Formula & Space group & System & Method & Remark & Result \\
\hline
BeZnS$_2$ & #26 & beryllium vacancy migration, ion charge: 2, path: the easiest & ML-r2SCAN on a learned potential's paths & - & migration energy 1.43 eV \\
glassy indium lanthanum silicon oxide (La/(In+La+Si) = 0.13, Si/(In+La+Si) = 0.12) & - & - & ML-r2SCAN & a learned potential made the glass & formation energy -2.30 eV/atom \\
LaLuFe$_2$C$_2$ & #115 & - & ML-r2SCAN & - & predicted band-gap energy 0.00 eV \\
Sc$_5$NbN$_6$ & #79 & - & ML-r2SCAN & - & room-temperature resistivity 19.7 uOhm cm \\
Ca3Zn6Sb4As2 & I-4m2 & - & ML-HSE06 & - & predicted band-gap energy 0.55 eV \\
a-Si$_{0.8}$Ga$_{0.2}$O$_{1.9}$ on a GaN substrate & - & - & ML-r2SCAN with hybrid band edges & a learned potential made the glass; this method failed a lab check & CBM of Si$_{0.8}$Ga$_{0.2}$O$_{1.9}$ relative to GaN 3.04 eV \\
Ir (iridium) & #225 & dilute solid solution of manganese & ML-r2SCAN & - & solution enthalpy referenced to the pure solute element -0.92 eV \\
rhodium in tantalum at 900 K & - & - & ML-r2SCAN & - & segregation free energy at grain boundaries (ΔF$_{seg}$) -0.59 eV \\
Mn$_{16}$Mg$_7$CdO$_{32}$ & #82 & - & ML-HSE06 & - & predicted band-gap energy 2.44 eV \\
C28H20Cl6FeP4 & P-1 & - & ML-r2SCAN+rVV10 & - & m$_e$* 7.8 m₀ \\
glassy ZrLaAlSiON (21.3 at.% Zr, 7.6 at.% La, 6 at.% Al, 5.2 at.% Si, 32.9 at.% O and 27 at.% N) & - & - & ML-r2SCAN with HSE06's shift & a learned potential made the glass; this method failed a lab check & predicted Tauc gap 3.41 eV \\
Cd0.9375Mg0.0625Se/InAs on InAs0.75P0.25(001) & - & - & ML-HSE06 + spin-orbit coupling & this method failed a lab check & CBM of InAs relative to Cd$_{0.9375}$Mg$_{0.0625}$Se -0.32 eV \\
glassy hafnium silicon aluminum oxide (Si/(Hf+Si+Al) = 0.15, Al/(Hf+Si+Al) = 0.14) & - & - & ML-r2SCAN & a learned potential made the glass & static relative permittivity 14.8 \\
Sn$_{2}$Cu$_{2}$Ho & #139 & (Sn_Cu + Cu_Sn) defect complex, charge: 0 & ML-r2SCAN & - & site-exchange energy for two neighboring atoms 1.50 eV \\
Si$_7$GeC$_8$ & #9 & zirconium dopant on a carbon site & ML-DD-RSH-CAM & further charges may be stable & (0/-1) CTL above the VBM 2.76 eV \\
Cd0.4375Mg0.5625S0.5Se0.5/In0.6875Al0.3125As on InAs0.625P0.375(001) & - & - & ML-HSE06 + spin-orbit coupling & this method failed a lab check & CBM of In$_{0.6875}$Al$_{0.3125}$As relative to Cd$_{0.4375}$Mg$_{0.5625}$S$_{0.5}$Se$_{0.5}$ -0.36 eV \\